ML-r²SCAN on a learned potential's paths gives interstitial Au (Au(i)) diffusion in AuNa2GaSe4 (space group I-42m, No. 121) (ion charge: 1, path: the easiest) a migration energy barrier of 0.28 eV. ML-HSE06 on a learned potential's paths gives interstitial Hg (Hg(i)) diffusion in Hg4SeS3 (space group P-43m, No. 215) (ion charge: 2, path: the easiest) a migration energy barrier of 0.35 eV. ML-r²SCAN on a learned potential's paths gives N vacancy diffusion in Ta3Mo3N (space group Cm, No. 8) (path: the easiest) a migration energy barrier of 2.95 eV. ML-HSE06 on a learned potential's paths predicts that Se migration by the interstitial mechanism in WMoSe4 (space group P-6m2) (path: the easiest) has a migration energy barrier of 0.37 eV. ML-r²SCAN on a learned potential's paths predicts that O vacancy diffusion in corundum-type Mg4Nb2O9 (ion charge: -2, path: the easiest) has a migration energy barrier of 1.13 eV. ML-r²SCAN on a learned potential's paths predicts that interstitial Ag (Ag(i)) diffusion in ZrAg3 (space group P6_3/mmc, No. 194) (path: the easiest) has a migration energy barrier of 0.09 eV. ML-r²SCAN on a learned potential's paths predicts that N vacancy diffusion in CaY4N4 (space group P2/m, No. 10) (path: the easiest) has a migration energy barrier of 2.80 eV. ML-r²SCAN on a learned potential's paths predicts that Fe vacancy diffusion in Fe11Be5 (space group Pm-3m, No. 221) (path: the easiest) has a migration energy barrier of 0.80 eV. ML-r²SCAN+rVV10 on a learned potential's paths predicts that Sb vacancy diffusion in AsCuSb6 (space group C2/m, No. 12) (path: the easiest) has a migration energy barrier of 0.54 eV. ML-r²SCAN on a learned potential's paths gives O vacancy diffusion in calcium orthostannate (space group Cmce, No. 64) (ion charge: -2, path: the easiest) a migration energy barrier of 0.56 eV. ML-r²SCAN+U on a learned potential's paths gives interstitial In (In(i)) diffusion in InCrTeO6 (space group P-31c, No. 163) (ion charge: 3, path: the easiest) a migration energy barrier of 1.46 eV. ML-r²SCAN on a learned potential's paths gives O vacancy diffusion in Zn2Ga2O5 (space group Cmc2_1, No. 36) (ion charge: -2, path: the easiest) a migration energy barrier of 1.14 eV. ML-HSE06 on a learned potential's paths gives Mg migration by the interstitial mechanism in MgCd7O8 (space group F-43m) (charge: 2, path: the easiest) a migration energy barrier of 1.39 eV. ML-r²SCAN on a learned potential's paths predicts that N vacancy diffusion in C8H16LiNO (space group P-1, No. 2) (ion charge: 3, path: the easiest) has a migration energy barrier of 1.32 eV. ML-r²SCAN+U+rVV10 on a learned potential's paths predicts that Br vacancy diffusion in RbKFe2Br8 (space group P-1, No. 2) (ion charge: -1, path: the easiest) has a migration energy barrier of 0.55 eV. ML-r²SCAN+rVV10 on a learned potential's paths gives Ba vacancy diffusion in Ba3GeO (space group Pnma, No. 62) (ion charge: 2, path: the easiest) a migration energy barrier of 0.45 eV.